{"formula": "Ba3GaZn", "sg": "Pm-3m", "xc": "ML-r2SCAN", "K/μ": 1.58}
{"formula": "hexagonal Au23V4", "sg": "#194", "xc": "ML-r2SCAN", "K/μ": 5.23}
{"formula": "F2IrSi2", "sg": "Pnnm", "xc": "ML-r2SCAN", "K/μ": 1.84}
{"formula": "Fe7IrO12", "sg": "Cm", "xc": "ML-r2SCAN+U", "K/μ": 2.93}
{"formula": "cubic Tl6YSe8", "sg": "#225", "xc": "ML-r2SCAN", "K/μ": 2.86}
{"formula": "orthorhombic LiY2KS4", "sg": "#63", "xc": "ML-r2SCAN", "K/μ": 1.68}
{"formula": "monoclinic Ga2AuCa8", "sg": "#12", "xc": "ML-r2SCAN", "K/μ": 1.72}
{"formula": "cubic Ho2Si2O7", "sg": "#217", "xc": "ML-r2SCAN", "K/μ": 2.20}
{"formula": "monoclinic HfMnTlS3", "sg": "#12", "xc": "ML-r2SCAN", "K/μ": 1.85}
{"formula": "hexagonal GaAu2Ba", "sg": "#194", "xc": "ML-r2SCAN", "K/μ": 2.67}
{"formula": "BaCuScTe2Se", "sg": "Cmcm", "xc": "ML-r2SCAN+rVV10", "K/μ": 1.63}
{"formula": "monoclinic GdSO4Cl", "sg": "#14", "xc": "ML-r2SCAN", "K/μ": 2.04}